ZrSiTe–single-layer ZrS3 interface by ML-r2SCAN+rVV10 -> work of separation without relaxation 0.28 J m-2
Sn(101)–single-layer WSi2N4 interface by ML-r2SCAN+rVV10 -> work of separation without relaxation 0.29 J m-2
monolayer MoSe2 on Cu3Au(111) by ML-r2SCAN+rVV10 -> work of separation without relaxation 0.79 J m-2
As(0001)–single-layer ZrSe2 interface by ML-r2SCAN+rVV10 -> work of separation without relaxation 0.30 J m-2